Q: What does ML-r²SCAN+rVV10 give for Gd2GeCl2 (P-3m1, #164)?
A: The predicted energy band gap is 0.31 eV.